# Machine-learning estimates

## trigonal Sr₂TeCl₂ [P3̄m1, no. 164]
ML-r2SCAN+rVV10 results
enthalpy of formation: -2.58 eV per atom

## P21/m MoTe2(001) on F-43m ZnSe(110)
ML-r2SCAN+rVV10 with HSE06 band edges results
remark: this method failed a lab check
n-type barrier height: 0.99 eV

## a-N₀.₆Ge₀.₄O₂.₃–4H-SiC interface
ML-r2SCAN with hybrid band edges results
remark: a learned potential made the glass; this method failed a lab check
ΔE_c (barrier for electrons): 1.58 eV

## ZnAs2 [C2221]
ML-r2SCAN+rVV10 results
remark: without LO-TO splitting
highest optical phonon frequency at Γ: 277 cm^-1

## rhombohedral aluminium chloride (AlCl₃) [R3̄c, no. 167], (112̄0)-oriented surface
ML-r²SCAN results
γ_surf: 0.14 J m-2

## Zr10Ga6O [P-31m]
ML-r²SCAN results
resistivity ρ at 300 K: 146 micro-ohm cm

## amorphous Si54.5Al40.5Y5 oxynitride with 21% N
an ML model of a learned potential results
mass density (ρ): 2.82 g/cm³

## triclinic C₇H₁₃O₈N [P1, no. 1]
ML-r2SCAN+rVV10 results
average electron effective mass: 7.7 m_e

## cubic Be₂FeCu₉Au₂ [Fm3̄m, no. 225], (110)-oriented surface
ML-RPBE results
E_ad of H using RPBE: -0.23 eV

## hexagonal zirconium (Zr) [P6₃/mmc, no. 194], isolated Fe solute atom
ML-r²SCAN results
impurity solution energy relative to its pure element: 1.05 eV

## SmV2N2 [Pnma]
ML-r²SCAN results
bulk modulus: 178 GPa

## monoclinic Mg₂WO₅ [C2/m, no. 12]
ML-HSE06 results
estimated bandgap energy: 5.09 eV

## triclinic OC₄N₁₀H₁₀I₂ [P1̄, no. 2]
ML-r2SCAN+rVV10 results
bulk modulus: 15.2 GPa

## Si₁₀.₉Ba₉.₅Ta₈.₄Ti₆.₃O₆₄.₉ glass
ML-r2SCAN+rVV10 results
remark: a learned potential made the glass
formation energy relative to the pure elements: -3.19 eV per atom

## RhO2 on β-Ga2O3(-201)
ML-r²SCAN results
specific interfacial energy: 1.77 J m-2

## tetragonal Pt₃In₅ [I4/m, no. 87]
ML-r²SCAN results
enthalpy of formation: -0.52 eV per atom